Surrogate-model predictions

formula; theory; work of interfacial separation [J m⁻²]
Fd-3m HfMo2(100) on Fd-3m Bi2Ru2O7(111); ML-r2SCAN+rVV10; 4.66